Machine-learning estimates, not calculations

| Crystal | Method | W_sep [J m⁻²] |
|---|---|---|
| tetragonal HfH2(101)/orthorhombic YGe3(021) stack | ML-r²SCAN+rVV10 | 1.81 |
| rhombohedral ScCl3(0001)/rhombohedral Ba3P2O8(0001) stack | ML-r²SCAN+rVV10 | 0.19 |